{"formula": "Hf(0001) on GeO2(101) (rutile structure)", "xc": "ML-r2SCAN+rVV10 with HSE06 band edges", "φBn [eV]": 0.39}
{"formula": "Ni(001) in contact with MgWO4(−111) (wolframite structure)", "xc": "ML-r2SCAN+rVV10 with HSE06 band edges", "φBn [eV]": 0.94}
{"formula": "Ir(001) on SrO-ended SrTiO3(001) (cubic perovskite structure)", "xc": "ML-r2SCAN+rVV10 with HSE06 band edges", "φBn [eV]": 1.02}
{"formula": "Pd(001) in contact with BaWO4(001) (scheelite structure)", "xc": "ML-r2SCAN+rVV10 with HSE06 band edges", "φBn [eV]": 2.56}
{"formula": "Cr(110) in contact with Na2O(110) (antifluorite structure)", "xc": "ML-r2SCAN+rVV10 with HSE06 band edges", "φBn [eV]": 0.09}
{"formula": "Al(111) in contact with Sc2O3(110) (bixbyite structure)", "xc": "ML-r2SCAN+rVV10 with HSE06 band edges", "φBn [eV]": 1.45}
{"formula": "Cr(110) in contact with CaF2(111) (fluorite structure)", "xc": "ML-r2SCAN+rVV10 with HSE06 band edges", "φBn [eV]": 3.03}
{"formula": "Ru(0001) in contact with SrO-terminated SrTiO3(001) (cubic perovskite structure)", "xc": "ML-r2SCAN+rVV10 with HSE06 band edges", "φBn [eV]": 1.31}
{"formula": "Be(0001) on AlF3(01−12) (rhombohedral trifluoride structure)", "xc": "ML-r2SCAN+rVV10 with HSE06 band edges", "φBn [eV]": 2.52}
{"formula": "Be(0001) in contact with Zr-terminated CaZrO3(010) (orthorhombic perovskite structure)", "xc": "ML-r2SCAN+rVV10 with HSE06 band edges", "φBn [eV]": 2.20}
{"formula": "Sn(100) in contact with YAlO3(100) (orthorhombic perovskite structure)", "xc": "ML-r2SCAN+rVV10 with HSE06 band edges", "φBn [eV]": 3.18}
{"formula": "Ir(111) in contact with InTaO4(−111) (wolframite structure)", "xc": "ML-r2SCAN+rVV10 with HSE06 band edges", "φBn [eV]": 2.42}
{"formula": "Zn(0001) in contact with SrO(110) (rock salt structure)", "xc": "ML-r2SCAN+rVV10 with HSE06 band edges", "φBn [eV]": 1.46}
{"formula": "Zr(0001) in contact with HfSiO4(101) (zircon structure)", "xc": "ML-r2SCAN+rVV10 with HSE06 band edges", "φBn [eV]": 2.60}
{"formula": "Ga(010) in contact with ZnAl2O4(001) (spinel structure)", "xc": "ML-r2SCAN+rVV10 with HSE06 band edges", "φBn [eV]": 2.58}
{"formula": "Sn(100) on LaAlO3(11−20) (rhombohedral perovskite structure)", "xc": "ML-r2SCAN+rVV10 with HSE06 band edges", "φBn [eV]": 1.37}
{"formula": "Fe(110) in contact with CaO(110) (rock salt structure)", "xc": "ML-r2SCAN+rVV10 with HSE06 band edges", "φBn [eV]": 1.79}
{"formula": "W(110) in contact with ZnF2(100) (rutile structure)", "xc": "ML-r2SCAN+rVV10 with HSE06 band edges", "φBn [eV]": 1.64}
{"formula": "Sn(100) on ZnO(10−10) (wurtzite structure)", "xc": "ML-r2SCAN+rVV10 with HSE06 band edges", "φBn [eV]": -0.17}
{"formula": "NiAl(110) in contact with SnO2(101) (rutile structure)", "xc": "ML-r2SCAN+rVV10 with HSE06 band edges", "φBn [eV]": -0.22}
{"formula": "Tl(0001) in contact with Y2O3(110) (bixbyite structure)", "xc": "ML-r2SCAN+rVV10 with HSE06 band edges", "φBn [eV]": 2.30}
{"formula": "CuPd(110) on LaPO4(001) (monazite structure)", "xc": "ML-r2SCAN+rVV10 with HSE06 band edges", "φBn [eV]": 3.66}
{"formula": "Pt3Sn(111) on Bi2O3(−101) (bismite structure)", "xc": "ML-r2SCAN+rVV10 with HSE06 band edges", "φBn [eV]": 1.87}
{"formula": "Ir(111) in contact with YAlO3(010) (orthorhombic perovskite structure)", "xc": "ML-r2SCAN+rVV10 with HSE06 band edges", "φBn [eV]": 4.37}